- Mg2NF in C2/m, No. 12, F_i: ML-r²SCAN with HSE06 band edges (remark: further charges may be stable) (0/-) thermodynamic transition level above the valence band edge 1.10 eV
- Cu2CdSiTe2Se2 in Fmm2, No. 42, Al_Si: ML-HSE06 (remark: further charges may be stable) (0/-) thermodynamic transition level above the valence band edge 0.04 eV
- RbYS2 in R-3m, No. 166, P_S: ML-HSE06 (remark: further charges may be stable) (0/-) thermodynamic transition level above the valence band edge 1.36 eV
- SnVO3(PO4) in P-1, N on O's site: ML-r²SCAN with HSE06 band edges (remark: further charges may be stable) (0/-) thermodynamic transition level above the valence band edge 2.16 eV
- Ag2InCoO4 in P-3m1, No. 164, Ag_In: ML-r²SCAN with HSE06 band edges (remark: further charges may be stable) (0/-) thermodynamic transition level above the valence band edge 1.52 eV
- SrCaO2 in I4_1/amd, No. 141, N_O: ML-HSE06 (remark: further charges may be stable) (0/-) thermodynamic transition level above the valence band edge 2.55 eV
- Al5Sb2TeAs3 in I-42d, No. 122, C_Sb: ML-r²SCAN+rVV10 with HSE06 band edges (remark: further charges may be stable) (0/-) thermodynamic transition level above the valence band edge 0.05 eV
- GaP in F-43m, No. 216, vanadium substituting for Ga: ML-HSE06 (remark: further charges may be stable) (0/-) thermodynamic transition level above the valence band edge 1.67 eV
- Be2C in Fm-3m, No. 225, Al_C: ML-r²SCAN with HSE06 band edges (remark: further charges may be stable) (0/-) thermodynamic transition level above the valence band edge 1.38 eV
- MgZnSeS in R3m, No. 160, F_S: ML-r²SCAN with HSE06 band edges (remark: further charges may be stable) (0/-) thermodynamic transition level above the valence band edge 2.57 eV
- AgYSe2 in R-3m, No. 166, Ag_Y: ML-HSE06 (remark: further charges may be stable) (0/-) thermodynamic transition level above the valence band edge 0.05 eV
- CsNaSeF6 in P312, No. 149, V_F: ML-HSE06 (remark: further charges may be stable) (0/-) thermodynamic transition level above the valence band edge 3.76 eV
- BaHfF6 in Cmme, Nb on Hf's site: ML-r²SCAN with HSE06 band edges (remark: further charges may be stable) (0/-) thermodynamic transition level above the valence band edge 7.43 eV
- Cu2CdSiTe2S2 in C2, No. 5, V_S: ML-r²SCAN with HSE06 band edges (remark: further charges may be stable) (0/-) thermodynamic transition level above the valence band edge 1.33 eV
- AuAlN2 in R3m, N vacancy: ML-HSE06 (remark: further charges may be stable) (0/-) thermodynamic transition level above the valence band edge 1.31 eV
- Zn3SeS2 in Cc, No. 9, As_S: ML-r²SCAN with HSE06 band edges (remark: further charges may be stable) (0/-) thermodynamic transition level above the valence band edge 0.84 eV
- ZrP2S6 in P4_2/m, No. 84, Sb_S: ML-r²SCAN with HSE06 band edges (remark: further charges may be stable) (0/-) thermodynamic transition level above the valence band edge 1.54 eV
- Zn2Ge2As3P in C2, No. 5, Ti_Ge: ML-HSE06 (remark: further charges may be stable) (0/-) thermodynamic transition level above the valence band edge 0.84 eV
- Sr7Hf(BO3)6 in R-3, No. 148, Fe_Hf: ML-r²SCAN with HSE06 band edges (remark: further charges may be stable) (0/-) thermodynamic transition level above the valence band edge 1.71 eV
- GaAl2As3 in Cc, No. 9, As_Al: ML-r²SCAN with HSE06 band edges (remark: further charges may be stable) (0/-) thermodynamic transition level above the valence band edge 2.00 eV
- GaAs in F-43m, No. 216, O_As: ML-DD-RSH-CAM (remark: further charges may be stable) (0/-) thermodynamic transition level above the valence band edge 1.15 eV
- Ba3ZnSe4 in P-43m, No. 215, Ni_Zn: ML-r²SCAN+rVV10 with HSE06 band edges (remark: further charges may be stable) (0/-) thermodynamic transition level above the valence band edge 1.74 eV
- Ge3N4 in Fd-3m, No. 227, Cr_Ge: ML-r²SCAN with HSE06 band edges (remark: further charges may be stable) (0/-) thermodynamic transition level above the valence band edge 2.73 eV
- K2Sr8Te9 in R-3m, No. 166, Sr_Te: ML-HSE06 (remark: further charges may be stable) (0/-) thermodynamic transition level above the valence band edge 2.48 eV